{"compound": "Al-terminated Nb2AlC(0001) covered by Ir(111)", "method": "ML-r²SCAN+rVV10", "remark": "this method failed a lab check", "reversible work per unit area to separate the interface into two free surfaces [J/m^2]": 5.03}
{"compound": "Sn-terminated Zr2SnC(0001) covered by Sn(100)", "method": "ML-r²SCAN+rVV10", "remark": "this method failed a lab check", "reversible work per unit area to separate the interface into two free surfaces [J/m^2]": 1.42}
{"compound": "Ta2B(101) covered by Ir(001)", "method": "ML-r²SCAN+rVV10", "remark": "this method failed a lab check", "reversible work per unit area to separate the interface into two free surfaces [J/m^2]": 5.96}
{"compound": "VB(101) covered by Ta(110)", "method": "ML-r²SCAN+rVV10", "remark": "this method failed a lab check", "reversible work per unit area to separate the interface into two free surfaces [J/m^2]": 5.08}
{"compound": "corundum-type Al2O3(11−20) covered by Zn(0001)", "method": "ML-r²SCAN+rVV10", "remark": "this method failed a lab check", "reversible work per unit area to separate the interface into two free surfaces [J/m^2]": 0.62}
{"compound": "YTaO4(−111) covered by Mg(0001)", "method": "ML-r²SCAN+rVV10", "remark": "this method failed a lab check", "reversible work per unit area to separate the interface into two free surfaces [J/m^2]": 0.72}
{"compound": "rutile-type GeO2(110) covered by K(110)", "method": "ML-r²SCAN+rVV10", "remark": "this method failed a lab check", "reversible work per unit area to separate the interface into two free surfaces [J/m^2]": 1.45}
{"compound": "O-terminated PdCoO2(0001) covered by Al3Sc(111)", "method": "ML-r²SCAN+rVV10", "remark": "this method failed a lab check", "reversible work per unit area to separate the interface into two free surfaces [J/m^2]": 4.22}